Pd3Sn on BP(001) was studied in ML-r²SCAN with HSE06 band edges (remark: this method failed a lab check), where its Schottky barrier to the conduction band equals 1.34 eV.
amorphous B0.59Mg0.22Ca0.19O1.29 was studied in ML-r²SCAN with HSE06's shift (remark: a learned potential made the glass; this method failed a lab check), where its predicted Tauc gap equals 6.70 eV.
Within ML-r²SCAN+rVV10, amorphous Nb80B20 oxide (remark: a learned potential made the glass) is found to have a density (d) of 3.84 g cm⁻³.
Mg3WN4 [Pmn21] was studied in ML-r²SCAN, where its optical dielectric constant calculated with r2SCAN equals 4.61.
Within ML-r²SCAN, the (001) surface of Na2LiAg2Sn3Pd [I4/mmm] is found to have a surface formation energy of 0.43 J/m2.
Within ML-r²SCAN, ordered YZnGe0.5Si0.5 [Pmmn] is found to have a shear modulus μ of 62 GPa.
the purple plague (111)–monolayer platinum ditelluride interface was studied in ML-r²SCAN+rVV10, where its work per unit area to rigidly separate the interface equals 0.92 J/m2.
Within ML-r²SCAN, a WRh3/AlGaAs2(110) Schottky junction is found to have an interface energy of 0.67 J/m2.
Within ML-GW (G0W0@r²SCAN), FrRb3Y8Cu4S16 [Cmcm] is found to have a predicted E_gap of 2.02 eV.
Within an ML model of a dielectric-dependent hybrid+SOC, the lanthanum aluminate–lanthanum gallate heterointerface, (001) orientation, at the in-plane lattice constant of La0.5Bi0.5AlO3 (remark: this method failed a lab check) is found to have a valence band offset of LaAlO3 with respect to LaGaO3 of 0.07 eV.
ScSnTe [P4/nmm] was studied in ML-r²SCAN, where its shear modulus μ equals 35.2 GPa.
Within ML-GGA-PBEsol, the (11-20) Nb3OS3 surface [P63/m] is found to have a surface formation energy of 1.00 J/m2.
Within ML-HSE, Al on Mg's site in MgGa2O4 [P4122] (remark: further charges may be stable) is found to have a transition level ε(1+/0) measured from the VBM of 4.80 eV.
the (1 0 -1) LaPt2GeSb surface [P21/m] was studied in ML-r²SCAN, where its surface formation energy equals 0.98 J/m2.
Within ML-r²SCAN+rVV10, titanium diantimonide (110) on a platinum(II) sulfide (110) substrate, fit 3 (remark: this method failed a lab check) is found to have an interfacial work of separation of 1.98 J/m2.
amorphous W0.18Si0.29C0.53 (2.122 g/cc) was studied in ML-r²SCAN+rVV10 (remark: a learned potential made the glass), where its ΔE_form equals 0.42 eV/atom.